Rh2Sn/β-Ga2O3 (-201) stack by ML-r2SCAN with HSE06 band edges (remark: this method failed a lab check) → Schottky barrier to the conduction band 0.83 eV
HfGa2/GaN (000-1) stack by ML-r2SCAN with HSE06 band edges (remark: this method failed a lab check) → Schottky barrier to the conduction band 0.93 eV
ScNi on SiGe(001) by ML-r2SCAN with HSE06 band edges (remark: this method failed a lab check) → Schottky barrier to the conduction band 0.33 eV
Ni5Ga3/diamond (111) stack by ML-r2SCAN with HSE06 band edges (remark: this method failed a lab check) → Schottky barrier to the conduction band 4.28 eV